Be3N7P3 in P2/c, No. 13 by ML-HSE -> predicted VBM–CBM gap 5.52 eV
O6SbTaTi in P-1, No. 2 by ML-GW (G₀W₀@HSE06) -> predicted VBM–CBM gap 4.48 eV
BiRh6Sn5 in P3, No. 143 by ML-HSE -> predicted VBM–CBM gap 0.00 eV
Ca2MgTlSb3S8 in Pmc21 by ML-HSE06+D3 -> predicted VBM–CBM gap 1.57 eV
As6BaK2O12Zn in Fmmm, No. 69 by ML-HSE -> predicted VBM–CBM gap 4.21 eV
AlMo3O6 in R-3, No. 148 by ML-HSE -> predicted VBM–CBM gap 1.91 eV
ISbSr2 in R-3m, No. 166 by ML-HSEsol -> predicted VBM–CBM gap 1.66 eV
Al2CoCrN3 in P31m, No. 157 by ML-HSE -> predicted VBM–CBM gap 0.32 eV
F4O2Zn2 in Cm, No. 8 by ML-HSE -> predicted VBM–CBM gap 4.51 eV
Ba3S6Se4Si2Sr3 in P4, No. 75 by ML-HSE -> predicted VBM–CBM gap 3.36 eV
AlInO8PtZn4 in R3m, No. 160 by ML-HSE -> predicted VBM–CBM gap 1.34 eV
Sc2CI2 in P-3m1 by ML-HSE -> predicted VBM–CBM gap 0.72 eV
CrAs3 in Pnma by ML-HSE -> predicted VBM–CBM gap 0.00 eV
BiInS in Pmn21, No. 31 by ML-HSE -> predicted VBM–CBM gap 0.68 eV
C8H11ClCuN2O3Te in P-1 by ML-HSE -> predicted VBM–CBM gap 3.31 eV
MgO6RuTe in P312, No. 149 by ML-HSE -> predicted VBM–CBM gap 1.77 eV
Co2Fe6O37P11 in P-3m1, No. 164 by ML-HSE -> predicted VBM–CBM gap 2.06 eV
Al3Po4Ta in Cmc21, No. 36 by ML-HSE -> predicted VBM–CBM gap 0.87 eV
CdGeLi2Se4 in Pna21, No. 33 by ML-HSE -> predicted VBM–CBM gap 2.77 eV
GeLiO4Tl in Pnma, No. 62 by ML-HSE -> predicted VBM–CBM gap 2.74 eV
Br4I2Rb2Sn in Cm, No. 8 by ML-HSE -> predicted VBM–CBM gap 1.64 eV
GeS2TeTi in C2/m, No. 12 by ML-HSE -> predicted VBM–CBM gap 0.12 eV
Zr3O3N2 in Aea2 by ML-DD-RSH-CAM with spin-orbit coupling -> predicted VBM–CBM gap 4.59 eV
O4PTl3 in P63, No. 173 by ML-HSE -> predicted VBM–CBM gap 3.48 eV
CePuH4 in P4/mmm by ML-HSE -> predicted VBM–CBM gap 0.04 eV
AgCs7I24Pd4 in Cm, No. 8 by ML-HSEsol -> predicted VBM–CBM gap 0.82 eV
BaCa2GeI2 in F222 by ML-G0W0 with spin-orbit coupling -> predicted VBM–CBM gap 1.33 eV
K2Nb(HPO3)2·2H2O in C2/m, No. 12 by ML-HSE -> predicted VBM–CBM gap 2.48 eV
CuMgO4Pd in Imma, No. 74 by ML-HSE -> predicted VBM–CBM gap 2.15 eV
AgS5Sb2SiSmTe2 in P21, No. 4 by ML-HSE (remark: 4f levels left out) -> predicted VBM–CBM gap 1.47 eV
FeO2Se4Te2W3 in P3, No. 143 by ML-HSE -> predicted VBM–CBM gap 0.42 eV
TiTe3Mo6Se2S3 in P41 by ML-HSE -> predicted VBM–CBM gap 0.43 eV